Estimates from a network trained on simulations.

| formula | space group | case | functional | ΔH$_{sol}$ (elemental solute reference) [eV] |
|---|---|---|---|---|
| Ru | P63/mmc | dilute Sn solute | ML-r2SCAN meta-GGA | 0.83 |